ML-r²SCAN+rVV10 gives Ca$_{3}$LaSb$_{3}$ (space group R3c) an electron effective mass of 0.84 m_e. ML-r2SCAN gives ScAs3Se6 (space group C2/c) an electron effective mass of 0.37 m_e.